Estimated by a model fitted to DFT

Calculations on the B_Si–Pt_C pair in 3C-silicon carbide with ML-predicted hybrid DFT (HSE06) yield an E_bind for n-type limit, EF = Ec (positive if bound) of 1.29 eV. With ML-hybrid DFT (HSE06), we obtain for the B_Zr–V_O pair in m-zirconia (remark: shallow levels aren't counted) a (0/−) acceptor level above the valence band of 4.32 eV. Calculations on the V_Zn–O_i pair in cubic zinc sulfide with ML-estimated hybrid DFT (HSE06) yield an E_bind for V_Zn^{-} + O_i^{0} → (V_Zn-O_i)^{-} (positive if bound) of 1.19 eV. With ML-DFT (r2SCAN), we obtain for Ni migration by the interstitial mechanism in HfO2 (space group Pca21) (polar orthorhombic, charge +1) a migration barrier of 1.78 eV.